Rb3SbS3 (P213) / ML-r2SCAN+rVV10 / maximum phonon frequency 344 1/cm
GaTi$_{3}$ (P6$_{3}$/mmc) / ML-r2SCAN / maximum phonon frequency 310 1/cm
Al$_{15}$NbSr$_{12}$ (P6$_{3}$/mmc) / ML-r2SCAN / maximum phonon frequency 329 1/cm
RhS (rhodium monosulfide) (P-3) / ML-r2SCAN / maximum phonon frequency 397 1/cm